LiPtGe [P63/mmc], (10-12) surface by ML-r²SCAN+rVV10 => work function 4.1 eV
lithium barium arsenide (LiBaAs) [P-6m2], Se dopant on an As site (Se_As) by ML-r²SCAN+rVV10 with HSE06 band edges (remark: further charges may be stable) => (+1/0) defect level above the top of the valence band 1.1 eV